{"compound": "InGaAs (93.75% In)/Al₀.₉₃₇₅Ga₀.₀₆₂₅As₀.₁₈₇₅Sb₀.₈₁₂₅ heterojunction, coherently strained to (001)-oriented InP", "method": "ML-HSE06 + spin-orbit coupling", "predicted second layer's gap [eV]": 1.2}
{"compound": "Ti₆Nb₅Au", "space_group": "Immm", "method": "ML-r²SCAN", "transverse sound speed [km/s]": 2.0}
{"compound": "LaHfPd₂", "space_group": "P4/mmm", "method": "ML-r²SCAN", "interband ε2 (1.25 eV)": 21}
{"compound": "NaLi₇Cr₄Mo₈O₃₂", "space_group": "P1̄", "method": "ML-r²SCAN+U", "lead of parallel spins over the best other order [meV per magnetic atom]": -14}
{"compound": "ZnAl₂Te₄", "space_group": "I4̄", "method": "ML-r²SCAN+rVV10 and r²SCAN", "electron polaron binding [meV]": 14}
{"compound": "RbCa₃MgBiTe₅Se", "space_group": "P2/m", "method": "ML-HSE06", "predicted least direct gap [eV]": 2.3}
{"compound": "La₂Pt₂Sn", "space_group": "Cmmm", "method": "ML-r²SCAN", "colour CIELAB (L*)": 73}
{"compound": "BaZnS₂", "space_group": "P4̄m2", "method": "ML-HSE06", "predicted least direct gap [eV]": 2.4}
{"compound": "Ga2Au", "space_group": "C2/m", "method": "ML-r²SCAN", "reflectance (450 nm) [%]": 72}
{"compound": "Cu3Ni23B2P5", "space_group": "P21/m", "method": "ML-r²SCAN", "log moment slope with log volume": 4.4}
{"compound": "BaAgScSe₃", "space_group": "Pnma", "method": "ML-r²SCAN + spin-orbit coupling", "r2SCAN gap with the coupling [eV]": 1.1}
{"compound": "Ba₅ScZn₄", "space_group": "P4/mmm", "method": "ML-r²SCAN", "highest plasma frequency [eV]": 3.5}